crystal & symmetry & theory & refractive index n (λ → ∞) \\
\hline
scandium oxysulphide & P3̄m1 & ML-r2SCAN shifted to the HSE06 gap & 2.34 \\
SrPoO₃ & R3̄ & ML-r2SCAN shifted to the HSE06 gap & 2.15 \\
BaNi2F6 & P-31m & ML-r2SCAN+U shifted to the HSE06 gap & 1.478 \\
Yb₂CoMo₂O₁₄Te₂ & P1̄ & ML-r2SCAN+U shifted to the HSE06 gap & 2.06 \\
ReBaO₄Cl & Pmn2₁ & ML-r2SCAN shifted to the HSE06 gap & 1.90 \\
Hg₄Cs₈PI₇F₈ & Amm2 & ML-r2SCAN+rVV10 shifted to the HSE06 gap & 1.90 \\
Ir₂Sr₃CsO₉ & P3m1 & ML-r2SCAN shifted to the HSE06 gap & 2.52 \\
ordered Cs₀.₅Rb₀.₅C₂ & C2/m & ML-r2SCAN shifted to the HSE06 gap & 1.72 \\
TlGdMo2O8 & Pbcn & ML-r2SCAN shifted to the HSE06 gap & 2.05 \\
Cs2NaGaSb2 & Ibam & ML-r2SCAN+rVV10 shifted to the HSE06 gap & 2.81 \\
Sr₃Ge₄ & Fdd2 & ML-r2SCAN+rVV10 shifted to the HSE06 gap & 3.97 \\
PdCa₃O₅ & P1̄ & ML-r2SCAN shifted to the HSE06 gap & 2.25 \\
C₁₆H₁₈Cl₂O₂Ba & P1̄ & ML-r2SCAN+rVV10 shifted to the HSE06 gap & 1.71 \\
CaSi₂S₅ & Pmmn & ML-r2SCAN+rVV10 shifted to the HSE06 gap & 2.19 \\
Sn₂Sr₃BaO₈ & P2₁/m & ML-r2SCAN+rVV10 shifted to the HSE06 gap & 1.86 \\
In₂PtSe₄ & I4/m & ML-r2SCAN+rVV10 shifted to the HSE06 gap & 2.86 \\
Ni₂Tl₂O₇ & C2 & ML-r2SCAN shifted to the HSE06 gap & 2.80 \\
CsCuNaSe3 & P21/c & ML-r2SCAN+rVV10 shifted to the HSE06 gap & 2.72 \\
AgSbNO₃F₃ & Pbca & ML-r2SCAN shifted to the HSE06 gap & 1.75 \\
SnInAuS₃ & Cmcm & ML-r2SCAN shifted to the HSE06 gap & 3.17 \\
Na3Ca8AgCl4O8 & P-1 & ML-r2SCAN shifted to the HSE06 gap & 1.78 \\
Mo₂SnO₈ & C2/m & ML-r2SCAN shifted to the HSE06 gap + SOC & 2.04 \\
Sn₆FeLa₁₇O₃₆ & P1 & ML-r2SCAN shifted to the HSE06 gap & 2.03 \\
MnLa₄OSe₆ & P6₃mc & ML-r2SCAN shifted to the HSE06 gap & 2.69 \\
HgK₂Na₂Sb₂ & R3̄m & ML-r2SCAN+rVV10 shifted to the HSE06 gap & 2.57 \\
LaSbO₂CN₂ & Cm & ML-r2SCAN shifted to the HSE06 gap & 2.13 \\
Rb₂TeO₂F₄ & I4/m & ML-r2SCAN shifted to the HSE06 gap & 1.523 \\
Cs18ZnCd2Te12 & R-3m & ML-r2SCAN+rVV10 shifted to the HSE06 gap & 2.06 \\
Rb₄H₂S & I4₁/amd & ML-r2SCAN+rVV10 shifted to the HSE06 gap & 1.70 \\
Li₂GeHBr₅ & P6₃/m & ML-r2SCAN+rVV10 shifted to the HSE06 gap & 1.90 \\
U₂Sr₄As₃PO₂₀ & C2/m & ML-r2SCAN shifted to the HSE06 gap & 1.76 \\
C₁₂H₁₂Br₂OS & P2₁ & ML-r2SCAN+rVV10 shifted to the HSE06 gap & 1.82 \\